Estimates for ideal, clean interfaces

estimated r²SCAN+rVV10 predicts that orthorhombic PtGe2(010) on top of tetragonal Zr3Te(100) has a work of separation of 2.63 J/m².